Learned estimates of DFT results

amorphous Ta-Hf-O-N (cation ratio Ta:Hf = 62:38, N/(N+O) = 0.3); ML-r²SCAN with HSE06's shift (remark: a learned potential made the glass; this method failed a lab check); estimated Tauc gap 3.47 eV
NaLi3TiTeS3 (101) surface (#19); ML-r²SCAN+rVV10; surface energy 0.42 J/m²
Y2Sn3N6 (#12); ML-HSE06; electronic permittivity 6.70
HgBeS2 (I-42d); ML-r²SCAN+rVV10; mean lattice thermal conductivity with one isotope of each element at 300 K by the Boltzmann equation in r2SCAN 1.89 W/(m K)
Ba6La2Al4O15 (211) surface (#13), from the bulk band edges; ML-r2SCAN; ionization energy 4.79 eV
CdGa2Se2O2 (#15); ML-r²SCAN+rVV10; formation energy -1.25 eV per atom
Ga2AsSb (110) covered by LaSi; ML-r2SCAN; interface energy -0.56 J/m²
amorphous SiO2/HfO2 with an oxide layer of 50% P and 50% V; ML-r2SCAN (remark: a learned potential made the glass; this method failed a lab check; the HfO2 is largely crystalline); threshold shift -0.387 V
Sr2CuO2I2 (001) surface (#128); ML-r²SCAN+U; ionization energy 6.31 eV
YZn3 (Pmmn), (201) surface; an ML model of the study of adsorption in HSE06+D4 (starting from r²SCAN's structures); adsorption energy of O by HSE06+D4 -1.83 eV
amorphous Si-Al-Sc-O-N (cation ratio Si:Al:Sc = 82:9:9, N/(N+O) = 0.23); ML-r2SCAN (remark: a learned potential made the glass); formation energy -2.49 eV/atom
BaAlGa (110) surface (#198); ML-r2SCAN; work function 2.40 eV
amorphous TaYOx (Ta:Y = 60:40); ML-r2SCAN (remark: a learned potential made the glass); static dielectric constant 19.1
Li4OCl2 (#139); ML-r2SCAN; electronic permittivity 2.77
two-layer BaSb2H12 slab; ML-r²SCAN+rVV10 (remark: this method failed a lab check); work of separation 0.264 J/m²
Cr3Cu2Ru9O25 (#59); ML-r2SCAN; estimated band gap 0.00 eV
Mn3Si7Ag6P6O14 (#7); ML-r²SCAN+U and HSE06; static dielectric constant 8.8
CdTe (100) deposited on Bi2GeTe4 (0001); ML-r²SCAN+rVV10 with HSE06 band edges; valence offset (film less substrate) 0.42 eV
CaMg(AsO4)F (C2/c), C on As's site; ML-HSE06 (remark: further charges may be stable); transition level above valence band (0/-1) 1.86 eV
YOF (0001) deposited on ZnSe (110); ML-r²SCAN+rVV10 with HSE06 band edges; valence offset (film less substrate) -2.17 eV
amorphous YMgSiSrOx (Y:Mg:Si:Sr = 40:32:21:7); ML-HSE06 (remark: a learned potential made the glass); estimated gap with tail states 5.12 eV
KHgF3 (110) deposited on ZnAs (010); ML-r²SCAN+rVV10 with HSE06 band edges; valence offset (film less substrate) -1.82 eV
SnS (100) deposited on trigonal SiO2 (10-11), lattice match 2; ML-r²SCAN+rVV10 with HSE06 band edges; valence offset (film less substrate) 3.91 eV
GdYF6 (P-6); ML-r²SCAN, quasi-harmonic to first order; mean linear thermal expansion at 300 K by r2SCAN 14.2 10⁻⁶/K